| Crystal | Space group | Functional | Result |
|---|---|---|---|
| BaGa2Pd3 | C2221 | ML-DFT-r2SCAN | bare plasma frequency ωpl 3.23 eV |
| Ge5Nb | P-62m | ML-DFT-r2SCAN | bare plasma frequency ωpl 4.48 eV |
| Ag2FePd5 | I4/mmm | ML-DFT-r2SCAN | bare plasma frequency ωpl 4.60 eV |
| AuRa | Pnma | ML-DFT-r2SCAN | bare plasma frequency ωpl 2.86 eV |
| Y3ZnRh | Cmcm | ML-DFT-r2SCAN | bare plasma frequency ωpl 2.79 eV |
| UAu2Si2 | P4/nmm | ML-DFT-r2SCAN | bare plasma frequency ωpl 2.82 eV |
| Ba3Cu5Ni7Ir | Cm | ML-DFT-r2SCAN | bare plasma frequency ωpl 2.18 eV |
| Ba3Cu4Sb2 | C2/m | ML-r2SCAN+rVV10 | bare plasma frequency ωpl 2.14 eV |
| Fe4NbSi2Ti | P4/mmm | ML-r2SCAN, from the Fermi surface | average unscreened plasma frequency 2.81 eV |
| MnS6ScZr2 | Pbam | ML-DFT-r2SCAN | bare plasma frequency ωpl 1.70 eV |
| NiPt2TbTi2 | P-6m2 | ML-DFT-r2SCAN | bare plasma frequency ωpl 3.06 eV |
| Ga2O3Zr | P4/nmm | ML-DFT-r2SCAN | bare plasma frequency ωpl 3.54 eV |
| YGaB24 | R-3m | ML-DFT-r2SCAN | bare plasma frequency ωpl 2.67 eV |
| C2Ge4La10Zn | P2 | ML-DFT-r2SCAN | bare plasma frequency ωpl 1.09 eV |
| Ag2Ca6Sr | C2/m | ML-DFT-r2SCAN | bare plasma frequency ωpl 3.32 eV |
| CoPd2Au2 | C2/m | ML-DFT-r2SCAN | bare plasma frequency ωpl 5.35 eV |